Estimated by a model fitted to DFT

[ML-HSE06] bulk 2H-MoS2, Mg_Mo-N_i pair: E_B (neutral) = 1.84 eV
[ML-predicted HSE06] diamond cubic Si [Fd-3m], Bi substituting for Si paired with a Co_i interstitial: binding energy (positive if they attract) (Fermi level at the conduction band's bottom) = 0.24 eV